Surrogate-model predictions

Compound	Space group	Case	Theory	Result
SiC	P63mc	In migration by the interstitial mechanism, 4H, charge +1	estimated r2SCAN	migration enthalpy 2.23 eV
HfO2	Pca21	interstitial Fe immediately neighbouring Cd occupying one Hf site	ML-estimated HSE06	binding energy (positive if they attract) (Cd_Hf(-2) + Fe_i(+2) → Cd_Hf–Fe_i(0)) 1.38 eV